Surrogate-model predictions for possibly hypothetical materials.

ML-DFT (r2SCAN) predicts that Ru3Cd on amorphous HfO2 (remark: a learned potential made the glass; this method failed a lab check) has an effective metal work function of 4.0 eV.

ML-DFT (r2SCAN) predicts that nickel containing dissolved iodine at 500 kelvin has a ΔG_seg (bulk → GB) of -1.3 eV.

ML-DFT (r2SCAN) gives the neutral V_Ca defect in orthorhombic CaN2Zr (Cmce) (μ_Ca at the Ca-rich limit) a formation enthalpy of 5.5 eV.

ML-hybrid DFT (HSE06) gives CsRb2UV2Pb2Cl17 (Pc) a predicted energy band gap of 2.6 eV.

ML-hybrid DFT (HSE06) gives the Al_Ti defect in orthorhombic TiO2 (titanium(IV) oxide) (Pbcn) (remark: further charges may be stable) a (0/-1) CTL above the VBM of 0.7 eV.

ML-DFT (r2SCAN) gives PrAl2Ga2 (P-3m1) a ρ(300 K) of 19 μΩ-cm.

ML-r²SCAN+rVV10 gives KTl2InBr6 (R-3) an incompressibility of 18 GPa.

ML-DFT (r2SCAN) predicts that monoclinic AgIr2LiO2S2 (C2) has a predicted energy band gap of 0.7 eV.

ML-r²SCAN+rVV10 gives the (010) surface plane of triclinic C9H7I2Mo (P-1) an ionization energy of 4.5 eV.

ML-HSE06 + spin-orbit coupling gives the Ge0.5Si0.5/Ge0.875Si0.125 heterojunction, (001) orientation, at the in-plane lattice constant of Si0.75Ge0.25 (remark: this method failed a lab check) a conduction band lineup (Si0.125Ge0.875 measured from Si0.5Ge0.5) of 0.2 eV.

ML-DFT (r2SCAN) gives the amorphous SiO2/HfO2 interface modified by an oxide layer of 75 at.% Te and 25 at.% B on a cation basis (remark: a learned potential made the glass; this method failed a lab check; the HfO2 is largely crystalline) a ΔVt of -0.86 V.

ML-RPBE predicts that the (100) surface plane of cubic Pt7Sc (Fm-3m) has a C adsorption energy (RPBE) of 2.1 eV.

ML-hybrid DFT (HSE06) gives the (010) surface plane of monoclinic CrN4Zn3 (Cm) (from the bulk band edges) an ionization energy of 5.8 eV.

ML-r²SCAN with HSE06 band edges predicts that V on Ca's site in Ca2SiS4 (Pnma) (in the growth that favours it most) (remark: further charges may be stable) has a formation energy (E_F = E_g/2) of 0.8 eV.

ML-DFT (r2SCAN) gives the amorphous SiO2/HfO2 interface modified by an oxide layer of 75 at.% Ga and 25 at.% Ag on a cation basis (remark: a learned potential made the glass; this method failed a lab check; the HfO2 is largely crystalline) a ΔVt of -0.33 V.

ML-DFT (r2SCAN) gives tetragonal Au5Ba9Co3Pd3 (P4/mmm) an incompressibility of 36 GPa.

ML-r²SCAN+rVV10 with HSE06 band edges gives the CaPtF6(01-12)/CsICl2(01-12) interface a valence band lineup (CaPtF6 measured from CsICl2) of -2.1 eV.

ML-DFT (r2SCAN) gives monoclinic ordered Ba6Sr1.5Ca1.5Ir2Au3 (P2/m) a plasma energy of 1.6 eV.

ML-DFT (r2SCAN) gives the a-Al2O3–crystalline Al3TaC4 interface (remark: a learned potential made the glass) a rigid work of separation of 2.6 J m⁻².

ML-hybrid DFT (HSE06) predicts that trigonal Ni5O15Sb4 (P-3m1) has a predicted energy band gap of 2.5 eV.

ML-HSE06 + spin-orbit coupling predicts that the Ga0.9375In0.0625As/Al0.6875In0.3125P heterojunction, (001) orientation, at the in-plane lattice constant of GaAs (remark: this method failed a lab check) has a conduction band lineup (In0.3125Al0.6875P measured from In0.0625Ga0.9375As) of 0.1 eV.

ML-DFT (r2SCAN) gives the (010) surface plane of orthorhombic InNbZr2 (Cmcm) a work function φ of 4.4 eV.

ML-DFT (r2SCAN) predicts that tetragonal BaBi2Cu2 (I4/mmm) has a ρ(300 K) of 39 μΩ-cm.

ML-r²SCAN+rVV10 with HSE06 band edges gives Cr(110) on SiC(110) (zinc blende structure) a Schottky barrier Φ_n of 0.5 eV.